Machine-learning estimates, not calculations

When a tetragonal InGaAs2(001) [zincblende (100)]/cubic ZnSe(110) junction is calculated with ML-predicted r²SCAN+rVV10, the work of interfacial separation is 0.48 J/m². When I41/amd Mo2N(001) on Pnma Ir3Si4(100) is calculated with ML-predicted r²SCAN+rVV10, the work of interfacial separation is 3 J/m². When a monoclinic MgV2O6(001)/cubic CeO2(110) junction is calculated with ML-predicted r²SCAN+rVV10, the work of interfacial separation is 0.65 J/m². We ran ML-predicted r²SCAN+rVV10 on a cubic DyH2(111)/monoclinic PbTi3O7(001) junction (remark: this method failed a lab check: work of separation) and found that its work of interfacial separation is 2.19 J/m². When a cubic HoAs(100)/cubic Al(100) junction is calculated with ML-predicted r²SCAN+rVV10, the work of interfacial separation is 1.28 J/m². We ran ML-predicted r²SCAN+rVV10 on V(110) in contact with Ta-terminated tungsten carbide-structured TaN(10−12) (remark: this method has passed no lab check, and failed one on pairs that react) and found that its work of separation (WoS) is 4.3 J/m². We ran ML-predicted r²SCAN+rVV10 on a cubic Mo3Ge(100)/orthorhombic CdP2(010) junction (remark: this method failed a lab check: work of separation) and found that its work of interfacial separation is 1.84 J/m². We ran ML-predicted r²SCAN+rVV10 on a tetragonal CuAu(110)/hexagonal Nb3Se4(10-10) junction and found that its work of interfacial separation is 1.55 J/m². We ran ML-predicted r²SCAN+rVV10 on a cubic Ni(111)/hexagonal NiSb(10-11) junction and found that its work of interfacial separation is 2.95 J/m². When R-3m KSmS2(10-14) on P63/mmc BN(0001) is calculated with ML-predicted r²SCAN+rVV10, the work of interfacial separation is 0.24 J/m². We ran ML-predicted r²SCAN+rVV10 on an orthorhombic TlI(010)/cubic Na2Se(110) junction and found that its work of interfacial separation is 0.42 J/m². When a tetragonal TaAs(103)/cubic PdGa(100) junction is calculated with ML-predicted r²SCAN+rVV10, the work of interfacial separation is 1.76 J/m². When a tetragonal MnIr(112)/tetragonal MoSi2(110) junction is calculated with ML-predicted r²SCAN+rVV10, the work of interfacial separation is 4 J/m². We ran ML-predicted r²SCAN+rVV10 on Ccce AuSn4(001) on Fm-3m Ir(100) and found that its work of interfacial separation is 3.51 J/m². When a tetragonal TaRu(110)/trigonal AlPO4(0001) junction is calculated with ML-predicted r²SCAN+rVV10 (remark: this method failed a lab check: work of separation), the work of interfacial separation is 2.03 J/m². When a tetragonal CuInSe2(101)/trigonal Ac2O3(0001) junction is calculated with ML-predicted r²SCAN+rVV10, the work of interfacial separation is 0.99 J/m². When a tetragonal Bi2O2Se(112)/rhombohedral NaHoS2(0001) junction is calculated with ML-predicted r²SCAN+rVV10, the work of interfacial separation is 0.76 J/m². When a tetragonal TiH2(101)/tetragonal Hf2Ge(112) junction is calculated with ML-predicted r²SCAN+rVV10, the work of interfacial separation is 2.5 J/m². When Pnnm Pd2B(010) on P63/mcm Zr5Si3(10-11) is calculated with ML-predicted r²SCAN+rVV10, the work of interfacial separation is 3.64 J/m². We ran ML-predicted r²SCAN+rVV10 on a cubic YN(100)/orthorhombic Ag2BaSnS4(001) junction and found that its work of interfacial separation is 0.74 J/m². When a rhombohedral ZnTiO3(0001)/SiO2(101) (P41212) junction is calculated with ML-predicted r²SCAN+rVV10, the work of interfacial separation is 2.14 J/m². When Pb(001) in contact with Al2SiO5(001) is calculated with ML-predicted r²SCAN+rVV10 (remark: this method failed a lab check: a work of adhesion's change between two substrates), the work of separation (WoS) is 0.43 J/m². We ran ML-predicted r²SCAN+rVV10 on Ca(001) on Ti2N(110) (anti-rutile structure) (remark: this method has passed no lab check, and failed one on pairs that react) and found that its work of separation (WoS) is 1.83 J/m². When an orthorhombic ZrGe(001)/trigonal TiTe2(0001) junction is calculated with ML-predicted r²SCAN+rVV10, the work of interfacial separation is 0.84 J/m². When I4/mmm WSi2(110) on Im-3m Fe(111) is calculated with ML-predicted r²SCAN+rVV10, the work of interfacial separation is 4.21 J/m². When an orthorhombic TiB(101)/cubic NbO(100) junction is calculated with ML-predicted r²SCAN+rVV10, the work of interfacial separation is 4.89 J/m². We ran ML-predicted r²SCAN+rVV10 on a cubic Mo3Ge(110)/cubic Pd(100) junction and found that its work of interfacial separation is 4.82 J/m². We ran ML-predicted r²SCAN+rVV10 on a cubic YIr2(111)/monoclinic SrAl4O7(100) junction (remark: this method failed a lab check: work of separation) and found that its work of interfacial separation is 1.76 J/m². We ran ML-predicted r²SCAN+rVV10 on a cubic Ni(100)/hexagonal TiSe(10-10) junction and found that its work of interfacial separation is 3.12 J/m². We ran ML-predicted r²SCAN+rVV10 on a cubic Ni3Ge(100)/hexagonal Ta5N6(10-10) junction and found that its work of interfacial separation is 5.23 J/m². When Cmc21 Rb2Se3(110) on R-3m NaLuS2(10-14) is calculated with ML-predicted r²SCAN+rVV10, the work of interfacial separation is 0.39 J/m². When a cubic Ta3Al2C(100)/rhombohedral BaSiF6(10-10) junction is calculated with ML-predicted r²SCAN+rVV10 (remark: this method failed a lab check: work of separation), the work of interfacial separation is 0.8 J/m².